Estimates for ideal, clean interfaces

surrogate r²SCAN+rVV10 predicts that cubic Bi$_{2}$Sn$_{2}$O$_{7}$(110) covered by orthorhombic Sr$_{2}$SnS$_{4}$(100) has an ideal work of separation (W$_{sep}$) of 0.67 J m-2.

surrogate r²SCAN+rVV10 predicts that cubic ScRh$_{3}$(100) covered by hexagonal Nb$_{2}$GaC(0001) has an ideal work of separation (W$_{sep}$) of 6.05 J m-2.